# A fitted model's guesses for possibly hypothetical materials

When V$_{O}$ in CeAsO$_{4}$Cl (C2/m) is calculated with ML-DFT-HSE06 (remark: further charges may be stable), the charge-state transition level (0/+) referenced to the VBM is 1.5 eV. We ran ML-DFT-r2SCAN on Sn2TiO6 (Pbcn) and found that its high-frequency dielectric constant is 4.8. We ran ML-r²SCAN with HSE06's shift on Ge–Te–S glass (33 at.% Ge, 56 at.% Te and 11 at.% S) (remark: a learned potential made the glass; this method failed a lab check) and found that its estimated optical band gap E$_{g}$ from the Tauc plot is 0.6 eV. We ran ML-DFT-r2SCAN on EuAgSeF (P3m1) and found that its electron-phonon resistivity at 300 K is 55 micro-ohm cm.